A fitted model's guesses for possibly hypothetical materials

Formula  Symmetry  Functional  Remark  Result
CrCoKF6  P21/c  ML-r²SCAN+U  -  single-crystal elastic constant C33 91 GPa
Ni5Ga3 on SiGe(001)  -  ML-r²SCAN with HSE06 band edges  this method failed a lab check  p-type SBH 0.4 eV